ML-r2SCAN+rVV10 with HSE06 band edges predicts that the AlSb(110) [F-43m]/SrY2O4(001) [Pnma] interface has a valence offset (film less substrate) of 3.0 eV.

ML-PBEsol predicts that rhombohedral Pd5SnZnMg15Y (space group R-3m) has a phonon-limited resistivity at 300 K of 20 μΩ cm.

ML-HSE06 predicts that trigonal CoCa2CsH8 (space group P-3m1) has a predicted band gap of 3.3 eV.

ML-r2SCAN+rVV10 with HSE06 band edges gives an Al(110) [Fm-3m]/Ba3P14(011) [P2_1/c] stack (remark: this method failed a lab check) an electron barrier of 0.7 eV.

ML-r2SCAN with HSE06 band edges predicts that the point defect Zr_Sc in cubic Sc2Si2O7 (scandium disilicate) (space group Fd-3m) (remark: further charges may be stable) has a transition level above valence band (+1/0) of 4.7 eV.

ML-r2SCAN+rVV10 with HSE06 band edges predicts that a Gd2BiO2(103) [I4/mmm]/Sr3V2O8(0001) [R-3m] stack (remark: this method failed a lab check; 4f levels left out) has an electron barrier of 0.8 eV.

ML-HSE06 gives Fr4SbAsH2 (space group P1) a predicted band gap of 1.2 eV.

ML-r2SCAN+rVV10 predicts that triclinic C10H14LiGe5O3 (space group P-1) has a hole mass of 4 m_e.

ML-r2SCAN+U predicts that monoclinic MoZnF5 (space group P2_1/c) has a bulk modulus of 45 GPa.

ML-HSE06+SOC predicts that the In0.25Al0.5625Ga0.1875As0.5Sb0.5/InAs heterojunction, pseudomorphic on In0.75Al0.25As(001) (remark: this method failed a lab check) has an electron barrier from the first layer into the second of -1.1 eV.

ML-r2SCAN gives B6N6H10 (space group C2/c) (at 300 K) an isotopically pure lattice thermal conductivity of 6 W/(m K).

ML-r2SCAN gives a-SiO2/a-HfO2 (In oxide layer, 10.9×10¹⁴ cations cm⁻²) (remark: a learned potential made the glass; this method failed a lab check; the HfO2 is largely crystalline) a threshold shift of -0.17 V.

ML-r2SCAN+rVV10 gives Pb2OBr2 (space group Cmcm) a predicted band gap of 2.6 eV.

ML-r2SCAN gives orthorhombic In2AgTb (space group Cmcm) an energy of formation of -0.4 eV/atom.

ML-r2SCAN+rVV10 gives a (0 0 1)-oriented surface of triclinic Ta2InYO8 (space group P-1) an ionization energy of 7.1 eV.

ML-r2SCAN predicts that orthorhombic AuPd3Ca (space group Imma) has a bulk modulus of 116 GPa.

ML-r2SCAN+rVV10 predicts that AuZn(110) [Pm-3m] on a CaCN2(01-12) [R-3m] substrate (remark: this method failed a lab check) has a work of separation of 0.7 J/m².

ML-r2SCAN gives MgHf2N3 (space group P-3m1) an energy of formation of -1.7 eV/atom.

ML-DD-RSH-CAM gives the point defect Mg_In in orthorhombic In2TiO5 (indium titanate) (space group Pnma) (remark: further charges may be stable) a transition level above valence band (0/-1) of 1.8 eV.

ML-r2SCAN predicts that trigonal Sr2Sb2Te5 (space group P3m1) has a shear modulus of 14 GPa.

ML-HSE06 gives orthorhombic AlGeTe3 (space group Cmc2_1) a predicted band gap of 0.0 eV.

ML-r2SCAN+rVV10 with HSE06 band edges predicts that the InSe(0001) [R3m]/BaZnOS(010) [Cmcm] interface has a valence offset (film less substrate) of 0.5 eV.

ML-r2SCAN predicts that orthorhombic ZnSr2AsP (space group Cmc2_1) (evaluated at temperature T = 300 K) has an isotopically pure lattice thermal conductivity of 1.9 W/(m K).

ML-r2SCAN gives the (11-1) surface of AlSbSiO6 (space group C2/m) a surface energy of 1.2 J/m2.